(110) Ag2Sc surface in No. 139 by ML-RPBE => sulfur adsorption energy calculated with the RPBE functional -2.05 eV